Machine-learning estimates, not calculations

P6222 NbSi2(10-10) on P4132 Mo3Al2C(110) | ML-r2SCAN+rVV10 | work of separation per unit area 4.1 J m⁻²
film of Td-TaIrTe$_{4}$(001) on cubic ScS(100) | ML-r2SCAN+rVV10 | work of separation per unit area 0.56 J m⁻²
film of monoclinic TiO(20$\bar{1}$) on orthorhombic YGe$_{3}$(010) | ML-r2SCAN+rVV10 | work of separation per unit area 2.38 J m⁻²
film of cubic LaPt$_{2}$(111) on cubic YIr$_{2}$(111) | ML-r2SCAN+rVV10 | work of separation per unit area 4.19 J m⁻²
P4132 Nb3Al2C(110) on P4/mmm TiAl(101) | ML-r2SCAN+rVV10 | work of separation per unit area 3.57 J m⁻²
Fm-3m TiC(100) on P42/mnm RuO2(100) | ML-r2SCAN+rVV10 | work of separation per unit area 2.49 J m⁻²
film of cubic CoSi(100) on hexagonal AlB$_{2}$(10$\bar{1}$1) | ML-r2SCAN+rVV10 | work of separation per unit area 2.63 J m⁻²
film of CsCl-type TiTc(111) on hexagonal HfB$_{2}$(10$\bar{1}$1) | ML-r2SCAN+rVV10 | work of separation per unit area 4.58 J m⁻²
film of tetragonal Mo$_{5}$Si$_{3}$(100) on trigonal Ac$_{2}$O$_{3}$(0001) | ML-r2SCAN+rVV10 (remark: this method failed a lab check: work of separation) | work of separation per unit area 1.6 J m⁻²
film of orthorhombic V$_{3}$B$_{4}$(001) on cubic PbS(100) | ML-r2SCAN+rVV10 (remark: this method failed a lab check: work of separation) | work of separation per unit area 2.36 J m⁻²
film of hexagonal MoP(10$\bar{1}$0) on ReO3-type ScF$_{3}$(110) | ML-r2SCAN+rVV10 (remark: this method failed a lab check: work of separation) | work of separation per unit area 0.2 J m⁻²
film of palmierite-type Sr$_{3}$V$_{2}$O$_{8}$(01$\bar{1}$5) on tetragonal AgGaS$_{2}$(103) | ML-r2SCAN+rVV10 | work of separation per unit area 1.08 J m⁻²
film of rhombohedral CaCO$_{3}$(10$\bar{1}$4) on hexagonal ZnO(10$\bar{1}$0) | ML-r2SCAN+rVV10 | work of separation per unit area 1.31 J m⁻²
I4/mcm TiSb2(112) on P63/mmc Ru(10-11) | ML-r2SCAN+rVV10 | work of separation per unit area 3.68 J m⁻²
film of monoclinic LaTaO$_{4}$(001) on cubic ZnSe(110) | ML-r2SCAN+rVV10 | work of separation per unit area 0.86 J m⁻²
film of rhombohedral HgIn(11$\bar{2}$0) on face-centered cubic Pd(111) | ML-r2SCAN+rVV10 | work of separation per unit area 2.85 J m⁻²
film of tetragonal Ti$_{5}$Te$_{4}$(100) on trigonal BaMg$_{2}$As$_{2}$(0001) | ML-r2SCAN+rVV10 (remark: this method failed a lab check: work of separation) | work of separation per unit area 0.38 J m⁻²
film of cubic SrHg(110) on hexagonal YB$_{2}$(11$\bar{2}$0) | ML-r2SCAN+rVV10 | work of separation per unit area 2.14 J m⁻²
film of orthorhombic Pd$_{3}$B(001) on tetragonal HgCdTe$_{2}$(100) [zincblende (110)] | ML-r2SCAN+rVV10 (remark: this method failed a lab check: work of separation) | work of separation per unit area 1.31 J m⁻²
film of cubic ScS(100) on cubic FeRh(111) | ML-r2SCAN+rVV10 | work of separation per unit area 2.06 J m⁻²
film of tetragonal WSi$_{2}$(001) on SiO$_{2}$(110) (I$\bar{4}$2d) | ML-r2SCAN+rVV10 (remark: this method failed a lab check: work of separation) | work of separation per unit area 2 J m⁻²
I4/mmm MoSi2(101) on R-3c Ti2O3(11-20) | ML-r2SCAN+rVV10 | work of separation per unit area 1.7 J m⁻²
film of tetragonal Sn(100) on orthorhombic Ba$_{2}$ZnAs$_{2}$(010) | ML-r2SCAN+rVV10 (remark: this method failed a lab check: work of separation) | work of separation per unit area 0.92 J m⁻²
film of monoclinic HfTe$_{3}$(001) on orthorhombic PdSe$_{2}$(001) | ML-r2SCAN+rVV10 (remark: this method failed a lab check: work of separation) | work of separation per unit area 0.35 J m⁻²
Fm-3m VH2(111) on Pnma TiB(101) | ML-r2SCAN+rVV10 | work of separation per unit area 3.49 J m⁻²
film of cubic CuBr(110) on pyrochlore-type La$_{2}$Zr$_{2}$O$_{7}$(110) | ML-r2SCAN+rVV10 | work of separation per unit area 0.48 J m⁻²
film of orthorhombic RuB$_{2}$(110) on cubic ZrRh$_{3}$(110) | ML-r2SCAN+rVV10 | work of separation per unit area 4.79 J m⁻²
film of chalcopyrite MgGeP$_{2}$(100) on tetragonal MgSiAs$_{2}$(100) | ML-r2SCAN+rVV10 | work of separation per unit area 2.32 J m⁻²
film of cubic Li$_{2}$S(110) on tetragonal BaSrTi$_{2}$O$_{6}$(100) [perovskite (110)] | ML-r2SCAN+rVV10 | work of separation per unit area 0.85 J m⁻²
film of δ-TaNi$_{3}$(010) on tetragonal TiAl(101) | ML-r2SCAN+rVV10 | work of separation per unit area 4.6 J m⁻²
film of layered LiNbO$_{2}$(0001) on hexagonal MoSe$_{2}$(0001) | ML-r2SCAN+rVV10 | work of separation per unit area 0.65 J m⁻²
film of defect chalcopyrite ZnAl$_{2}$Te$_{4}$(100) on orthorhombic Sr$_{2}$Nb$_{2}$O$_{7}$(010) | ML-r2SCAN+rVV10 | work of separation per unit area 0.19 J m⁻²